Machine-learning estimates (not first-principles results):

P30H32Cl2Cu2N6O2S2 [C2/m] was studied in ML-DFT-HSE06, where its predicted band gap equals 3.32 eV.
Within ML-r2SCAN+rVV10, orthorhombic Pd3S(001) on tetragonal CuAlS2(110), lattice match 2 (remark: this method failed a lab check) is found to have a work of separation of 1.34 J/m².
Within ML-r2SCAN with HSE06 band edges, V_Cu in LiCu2NbS4 [Ama2] (under the most favorable growth conditions for the defect) (remark: further charges may be stable) is found to have a formation energy with Fermi level in mid gap of 0.35 eV.
Within ML-r2SCAN+rVV10, bilayer RhCu2S4 (remark: this method failed a lab check) is found to have a work of separation of 0.496 J/m².